# Surrogate-model predictions for known or invented materials (not first-principles results)

Formula  Method  Remark  Effective work function [eV]
Ta3Nb on amorphous Al2O3 with 4.5 O/nm² between them  ML-DFT (r2SCAN)  a learned potential made the glass; this method failed a lab check  4.08
ZrW electrode on amorphous Al$_2$O$_3$, with 2 O/nm² at the interface  ML-DFT (r2SCAN)  a learned potential made the glass; this method failed a lab check  3.74
Rh3Zn on amorphous Al2O3  ML-DFT (r2SCAN)  a learned potential made the glass; this method failed a lab check  4.56
largely disordered RhZr electrode on amorphous ZrO$_2$, with 7 O/nm² at the interface  ML-DFT (r2SCAN)  a learned potential made the glass; this method failed a lab check  3.78
crystalline Cr$_3$WN$_4$ electrode on amorphous HfSiO$_4$, with 7 O/nm² at the interface  ML-DFT (r2SCAN)  a learned potential made the glass; this method failed a lab check  5.70
Ti$_3$Tl electrode on amorphous Al$_2$O$_3$, with 4.5 O/nm² at the interface  ML-DFT (r2SCAN)  a learned potential made the glass; this method failed a lab check  3.90
crystalline Ru$_3$Zr electrode on amorphous Al$_2$O$_3$  ML-DFT (r2SCAN)  a learned potential made the glass; this method failed a lab check  4.26
HfSc electrode on amorphous HfO$_2$, with 4.5 O/nm² at the interface  ML-DFT (r2SCAN)  a learned potential made the glass; this method failed a lab check  3.40
Y$_3$Ir electrode on amorphous HfSiO$_4$, with 4.5 O/nm² at the interface  ML-DFT (r2SCAN)  a learned potential made the glass; this method failed a lab check  3.72
crystalline Zr$_3$Hf electrode on amorphous ZrO$_2$  ML-DFT (r2SCAN)  a learned potential made the glass; this method failed a lab check  3.57
crystalline PtRu electrode on amorphous ZrO$_2$  ML-DFT (r2SCAN)  a learned potential made the glass; this method failed a lab check  4.92
W$_3$Be electrode on amorphous ZrO$_2$, with 7 O/nm² at the interface  ML-DFT (r2SCAN)  a learned potential made the glass; this method failed a lab check  4.25
crystalline NbOs electrode on amorphous HfO$_2$  ML-DFT (r2SCAN)  a learned potential made the glass; this method failed a lab check  4.14
Ti$_3$Tc electrode on amorphous HfO$_2$, with 4.5 O/nm² at the interface  ML-DFT (r2SCAN)  a learned potential made the glass; this method failed a lab check  3.67
crystalline Al$_3$Os electrode on amorphous ZrO$_2$, with 2 O/nm² at the interface  ML-DFT (r2SCAN)  a learned potential made the glass; this method failed a lab check  3.67
CoIn electrode on amorphous Al$_2$O$_3$  ML-DFT (r2SCAN)  a learned potential made the glass; this method failed a lab check  4.07
largely disordered RuZr electrode on amorphous Al$_2$O$_3$  ML-DFT (r2SCAN)  a learned potential made the glass; this method failed a lab check  3.69
MgGa electrode on amorphous HfO$_2$  ML-DFT (r2SCAN)  a learned potential made the glass; this method failed a lab check  3.33
Ag$_3$Pt electrode on amorphous Al$_2$O$_3$, with 7 O/nm² at the interface  ML-DFT (r2SCAN)  a learned potential made the glass; this method failed a lab check  6.24
HfW electrode on amorphous ZrO$_2$  ML-DFT (r2SCAN)  a learned potential made the glass; this method failed a lab check  3.72
crystalline Ru$_3$Pt electrode on amorphous HfO$_2$  ML-DFT (r2SCAN)  a learned potential made the glass; this method failed a lab check  4.78
Sc$_3$Pb electrode on amorphous HfO$_2$  ML-DFT (r2SCAN)  a learned potential made the glass; this method failed a lab check  3.31
Ta$_3$Ca electrode on amorphous ZrO$_2$  ML-DFT (r2SCAN)  a learned potential made the glass; this method failed a lab check  3.55
Y$_3$Al electrode on amorphous Al$_2$O$_3$  ML-DFT (r2SCAN)  a learned potential made the glass; this method failed a lab check  3.40
MoSi$_3$ electrode on amorphous Al$_2$O$_3$  ML-DFT (r2SCAN)  a learned potential made the glass; this method failed a lab check  4.18
Ba$_3$Re electrode on amorphous HfO$_2$  ML-DFT (r2SCAN)  a learned potential made the glass; this method failed a lab check  3.24
Fe3Sn on amorphous HfO2 with 2 O/nm² between them  ML-DFT (r2SCAN)  a learned potential made the glass; this method failed a lab check  4.66
Ni$_3$W electrode on amorphous ZrO$_2$, with 4.5 O/nm² at the interface  ML-DFT (r2SCAN)  a learned potential made the glass; this method failed a lab check  4.62
Ta$_3$W electrode on amorphous HfO$_2$, with 7 O/nm² at the interface  ML-DFT (r2SCAN)  a learned potential made the glass; this method failed a lab check  3.98
W$_3$Os electrode on amorphous SiO$_2$  ML-DFT (r2SCAN)  a learned potential made the glass; this method failed a lab check  4.26
crystalline Hf$_3$WN$_4$ electrode on amorphous HfO$_2$  ML-DFT (r2SCAN)  a learned potential made the glass; this method failed a lab check  4.43
IrPd on amorphous Al2O3  ML-DFT (r2SCAN)  a learned potential made the glass; this method failed a lab check  4.89